Estimates, from a fitted model

A: Pt0.97Te0.3S1.7 has an ML-estimated energy gap of 1.57 electronvolts.

A: Hf1.007S1.98Se0.02 has an ML-estimated thermal conductivity λ of 11.3 W/(m K).